Calculated results with some random noise added

With approximate DFT (r2SCAN), we obtain for vacancy-assisted diffusion of substitutional Cl on O sites in rutile GeO2 in P4_2/mnm (+3 charge state) (remark: The guest and the vacancy have formal charges of one sign, so they may repel, and be kept together only by the definition) a three-dimensional migration energy of 2.07 eV. Calculations on a defect pair of a vacant Si site and a Li interstitial in α-quartz SiO2 in P3_221 with approximate hybrid DFT (HSE06) (remark: the host may rearrange around v_Si–Li_i(+1); the host may rearrange around v_Si–Li_i(0)) yield a charge-state transition level (+/0) referenced to the VBM of 1.58 eV. Calculations on a defect pair of a substitutional Ca impurity at the Hf site and a substitutional Zr impurity at the Hf site in monoclinic HfO2 with approximate hybrid DFT (HSE06) (remark: the host may rearrange around Ca_Hf–Zr_Hf(0); the host may rearrange around Ca_Hf(0)) yield an E_bind ((Ca_Hf-Zr_Hf)^0 from Ca_Hf^0 + Zr_Hf^0, > 0 is attractive) of -0.01 eV. Calculations on a defect pair of a substitutional P impurity at the Si site and a H interstitial in β-SiC with approximate hybrid DFT (HSE06) yield a charge-state transition level (2+/0) under the CBM of 1.23 eV. Calculations on a defect pair of a F interstitial and a F interstitial in wurtzite GaN with approximate hybrid DFT (HSE06) (remark: the host may rearrange around F_i–F_i(+2); a lower state of F_i–F_i(+2) may be missing; F_i can rearrange into a lower defect) yield an E_bind ((F_i-F_i)^2+ from F_i^+ + F_i^+, > 0 is attractive) of 4.19 eV. Calculations on Au migration by the interstitial mechanism in BN in P63/mmc (hexagonal, charge +1) with approximate DFT (r2SCAN) yield a (0 0 1) in-plane migration barrier of 0.48 eV. With approximate hybrid DFT (HSE06), we obtain for La on Zr's site next to Ti on Hf's site in HfZrO4 in Pc (an ordered alloy) an E_bind ((La_Zr-Ti_Hf)^0 from La_Zr^0 + Ti_Hf^0, > 0 is attractive) of 0.21 eV. Calculations on a defect pair of a substitutional S impurity at the As site and a substitutional S impurity at the As site in zincblende GaAs with approximate hybrid DFT (HSE06) (remark: the host may rearrange around S_As–S_As(0)) yield an E_bind (n-type limit, E_F = E_c, > 0 is attractive) of 0.29 eV. Calculations on a defect pair of a substitutional C impurity at the O site and a substitutional Hf impurity at the Zr site in monoclinic ZrO2 in P2_1/c with approximate hybrid DFT (HSE06) yield an E_bind ((C_O-Hf_Zr)^2- from C_O^2- + Hf_Zr^0, > 0 is attractive) of -0.29 eV. Calculations on S on N's site next to S on N's site in wurtzite AlN in P63mc with approximate hybrid DFT (HSE06) yield a charge-state transition level (2+/+) referenced to the VBM of 4.48 eV. With approximate hybrid DFT (HSE06), we obtain for a defect pair of a substitutional Hf impurity at the Al site and a substitutional N impurity at the O site in theta-Al2O3 an E_bind (neutral defects, > 0 is attractive) of 4.08 eV. With approximate hybrid DFT (HSE06), we obtain for Al on Y's site next to N on O's site in cubic Y2O3 in Ia-3 an E_bind ((Al_Y-N_O)^2+ from Al_Y^0 + N_O^2+, > 0 is attractive) of 2.13 eV.